Surrogate-model predictions

ML-estimated HSE06 gives Ge on Al's site next to Si on Al's site in zinc-blende AlAs a charge-conserving binding energy for Ge_Al(+1) + Si_Al(+1) + 2 e⁻ → Ge_Al–Si_Al(0) of -0.14 eV.
estimated HSE06 predicts that a silicon atom occupying an indium site beside substitutional lanthanum on the indium sublattice in CuAu-I ordered InGaAs2 in P-4m2 (an ordered alloy) has a stabilization energy of the pair in La_In(0) + Si_In(+1) → La_In–Si_In(+1) of 0.12 eV.
ML-estimated HSE06 predicts that substitutional F on the O sublattice paired with P at a Sn site in litharge-type SnO has a binding energy of the neutral pair of 0.74 eV.
ML-estimated HSE06 gives the Hf monovacancy in the first coordination shell of the Te_O substitutional defect in monoclinic HfO2 a stabilization energy of the pair in Te_O(0) + v_Hf(-2) → Te_O–v_Hf(-2) of 5.58 eV.
surrogate HSE06 predicts that an extra Mn atom between lattice sites and the Lu_Mo substitutional defect side by side in bulk 2H-MoS2 has a binding energy for Lu_Mo(-1) + Mn_i(+2) → Lu_Mo–Mn_i(+1) of 0.99 eV.
ML-estimated HSE06 predicts that one Al atom in place of a host Ga atom with Hf occupying one Ga site as its nearest neighbour in wurtzite GaN has a neutral complex dissociation energy of 0.02 eV.
ML-predicted r2SCAN gives Mo in interstitial configuration in charge state +4 in fluorite CaF2 a migration enthalpy of 2.47 eV.
ML-HSE06 predicts that the nearest-neighbour pair of interstitial Li and one Co atom in an interstitial position in silicon has an energy released by the reaction Co_i(+1) + Li_i(+1) → Co_i–Li_i(+2) of -0.28 eV.
ML-predicted HSE06 predicts that a complex of substitutional Mo on the Ti sublattice and Sc in place of one Ti atom in anatase TiO2 (remark: shallow levels aren't counted) has a transition level below conduction band (+2/+1) of 3.02 eV.
ML-estimated r2SCAN predicts that La migration by the interstitial mechanism in ZnSe in F-43m (zinc-blende, charge +3) has a migration barrier of 1.33 eV.
estimated HSE06 gives a single Mg atom replacing Zr next to substitutional P on the O site in m-ZrO2 a Fermi-level-dependent binding energy at the host's own trapped hole's level of 1.97 eV.
ML-predicted HSE06 predicts that a single Cu atom replacing Mg directly beside one Mn atom in an interstitial position in MgO in Fm-3m has a binding energy for Cu_Mg(0) + Mn_i(+1) → Cu_Mg–Mn_i(+1) of 1.5 eV.
ML-estimated HSE06 predicts that the Te_N-V_Al pair in wurtzite AlN has a pair binding energy for a Fermi level at the valence band's top of 5.53 eV.
surrogate r2SCAN gives Ge_i carrying total charge +4 in SnO2 in P42/mnm (rutile) a diffusion barrier of 0.51 eV.
ML-estimated HSE06 predicts that the Cl_C-S_C pair in 3C-SiC in F-43m has a binding energy (positive if they attract) (Cl_C(+3) + S_C(+2) → Cl_C–S_C(+5)) of -2.46 eV.
ML-estimated HSE06 gives the 1NN complex of the Ti_In substitutional defect with a vacancy left by a missing Ga atom in InGaZnO4 in P2/m (an ordered alloy) a neutral binding energy of 1.7 eV.
surrogate HSE06 predicts that Mo occupying one Ga site and one Mn atom in place of a host Ga atom side by side in monoclinic Ga2O3 has a binding energy (positive if they attract) (Mn_Ga(0) + Mo_Ga(+1) → Mn_Ga–Mo_Ga(+1)) of 0.28 eV.
ML-HSE06 gives the Ba-on-Al substitution adjacent to the Li_Al substitutional defect in alpha-Al2O3 in R-3c a charge-conserving binding energy for Ba_Al(0) + Li_Al(-1) → Ba_Al–Li_Al(-1) of 1.75 eV.
ML-HSE06 gives Ca on Si's site next to Zr on Si's site in β-Si3N4 a binding energy for Ca_Si(-1) + Zr_Si(0) → Ca_Si–Zr_Si(-1) of 0.3 eV.
ML-r2SCAN gives the +2 state of mobile interstitial Sr in GaAs in F-43m (zinc-blende) a migration barrier of 1.47 eV.
ML-HSE06 gives the Te_Ge-C_i complex in germanium a binding energy (positive if they attract) (Fermi level at the conduction band's bottom) of 1.21 eV.
estimated HSE06 predicts that the 1NN complex of Fe on the Si sublattice with Sc at a site normally held by Si in zircon-type HfSiO4 has a binding energy of the pair in charge state +2 of 0.28 eV.
ML-predicted HSE06 gives the nearest-neighbour configuration of the Na_Ga substitutional defect and Sr occupying one Ga site in zinc-blende GaSb in F-43m a binding energy (attraction positive) for Na_Ga(0) + Sr_Ga(-1) + h⁺ → Na_Ga–Sr_Ga(0) of 0.39 eV.
ML-predicted HSE06 gives Y occupying one La site with a single Ni atom replacing La as its nearest neighbour in hexagonal La2O3 (remark: shallow levels aren't counted) a transition level above valence band (-1/-2) of 4.16 eV.
ML-predicted HSE06 gives Fe on Hf's site next to Y on Zr's site in Hf0.5Zr0.5O2 in hafnia's polar orthorhombic form, with Hf and Zr in alternate (001) planes (remark: shallow levels aren't counted) a thermodynamic charge transition level (+1/0) from the valence band of 0.65 eV.
ML-HSE06 predicts that the In_Ge-In_Ge pair in quartz-type GeO2 (remark: shallow levels aren't counted) has a (-1/-2) level measured from the valence band maximum of 2.65 eV.
estimated HSE06 predicts that the 1NN complex of N occupying one O site with Zn on the Si sublattice in alpha-quartz SiO2 has a binding energy associated with N_O(0) + Zn_Si(-1) → N_O–Zn_Si(-1) of 1.82 eV.
ML-estimated r2SCAN predicts that C_i [0] in garnet Y3Al5O12 has a hopping barrier for long-range diffusion of 1.36 eV.
ML-HSE06 predicts that Fe(i)^0 in YOF in R-3m (rhombohedral) has a migration enthalpy of 1.22 eV.
ML-HSE06 gives the -2 state of Be_Zn bound to a nearest-neighbour Zn vacancy in ZnTe (zinc-blende) a diffusion barrier of 1.54 eV.
ML-r2SCAN predicts that Mn_Zn with a neighbouring V_Zn in the -2 charge state in ZnO in P63mc (wurtzite) has a migration barrier of 1.05 eV.
ML-predicted HSE06 gives interstitially diffusing N in the -3 charge state in InP in F-43m (zinc-blende) a migration barrier of 1.57 eV.